crystal  space group  case  functional  median speed of heat-carrying phonons [km/s]
H4Mg9O13U2  P63/mmc  at 300 K  ML-r²SCAN  3.34
Cu3RuS8Y3  Pnma  at 300 K  ML-r²SCAN  2.49